Surrogate-model predictions

compound, space group, case, theory, complex binding energy for total charge +2 [eV]
monoclinic HfO2, P21/c, Sc substituting for Hf paired with a N atom at an interstitial site, surrogate HSE06, 1.4